SrCuCa (P6₃/mmc) / ML-r²SCAN / phonon-limited resistivity at 300 K: 16.3 μΩ cm
Ca3Co2Sn7 (Pmma) / ML-r²SCAN / phonon-limited resistivity at 300 K: 56 μΩ cm
Ti3ZrO (Cm) / ML-r²SCAN / phonon-limited resistivity at 300 K: 91 μΩ cm
ZrTa₄Ru₃W₆ (P4/m) / ML-GGA-PBEsol / phonon-limited resistivity at 300 K: 14.7 μΩ cm
YLaSi₄ (I4̄m2) / ML-r²SCAN / phonon-limited resistivity at 300 K: 23.8 μΩ cm
Sc₄N₅ (C2/m) / ML-r²SCAN / phonon-limited resistivity at 300 K: 68 μΩ cm
C15 PuIr₂ / ML-GGA-PBEsol / phonon-limited resistivity at 300 K: 95 μΩ cm
Sr₅Eu₅Tl₂Ag₄I₄ (I4/m) / ML-r²SCAN / phonon-limited resistivity at 300 K: 84 μΩ cm
BaC₆F (P6̄m2) / ML-r²SCAN / phonon-limited resistivity at 300 K: 7.9 μΩ cm
VW₃ (Fm3̄m) / ML-PBEsol with spin–orbit coupling / phonon-limited resistivity at 300 K: 5.1 μΩ cm
Ti₂TaV₃C₄ (Pmm2) / ML-r²SCAN / phonon-limited resistivity at 300 K: 28.6 μΩ cm
Ge3Se5 (Pmmn) / ML-PBEsol with spin–orbit coupling / phonon-limited resistivity at 300 K: 53 μΩ cm
La₆Sc₆Te₅Se (P4̄2₁c) / ML-r²SCAN / phonon-limited resistivity at 300 K: 100 μΩ cm
Zr₄AlCr₂SiGe (I422) / ML-r²SCAN / phonon-limited resistivity at 300 K: 109 μΩ cm
BaPtBi₂ (Cmcm) / ML-r²SCAN / phonon-limited resistivity at 300 K: 46.3 μΩ cm
DyPa₄Co₂₀Ni₂B₁₄ (Pmc2₁) / ML-r²SCAN / phonon-limited resistivity at 300 K: 75 μΩ cm
CuNi₆Bi₃Te₆S₂ (P3̄m1) / ML-r²SCAN / phonon-limited resistivity at 300 K: 59 μΩ cm
PdPt₂Cu₉ (P4/mmm) / ML-r²SCAN / phonon-limited resistivity at 300 K: 3.36 μΩ cm
Sr₂CaTe₂Ir₃Rh₃ (P4̄2m) / ML-PBEsol with spin–orbit coupling / phonon-limited resistivity at 300 K: 53 μΩ cm
Sr₄Zn₃Co₄Ir₃O₁₁ (R3̄m) / ML-GGA-PBEsol / phonon-limited resistivity at 300 K: 58 μΩ cm
MnFe2Si3Sn (P6/mmm) / ML-GGA-PBEsol / phonon-limited resistivity at 300 K: 47 μΩ cm
AuPd₅P (Pmm2) / ML-r²SCAN / phonon-limited resistivity at 300 K: 13.4 μΩ cm
Hf7TaCu8Ge16 (P4/nmm) / ML-PBEsol with spin–orbit coupling / phonon-limited resistivity at 300 K: 35.3 μΩ cm
Rh₂Al₂Bi (I4/mmm) / ML-PBEsol with spin–orbit coupling / phonon-limited resistivity at 300 K: 18.5 μΩ cm
La₃Sb (C2/c) / ML-r²SCAN / phonon-limited resistivity at 300 K: 178 μΩ cm
ScNi₂B (P6₂22) / ML-r²SCAN / phonon-limited resistivity at 300 K: 55 μΩ cm
Ru2TaB3 (Cmcm) / ML-r²SCAN / phonon-limited resistivity at 300 K: 28.5 μΩ cm
Y8Ta4S3 (P3m1) / ML-r²SCAN / phonon-limited resistivity at 300 K: 152 μΩ cm
Ti₆Ta₂C₇ (Fm3̄m) / ML-r²SCAN / phonon-limited resistivity at 300 K: 23.6 μΩ cm
Ta₂Ti₂Co₆SiB₄ (Amm2) / ML-GGA-PBEsol / phonon-limited resistivity at 300 K: 64 μΩ cm
Y3Te4 (R-3m) / ML-r²SCAN / phonon-limited resistivity at 300 K: 89 μΩ cm
Ti₄GeB₄N (R3m) / ML-r²SCAN / phonon-limited resistivity at 300 K: 23.9 μΩ cm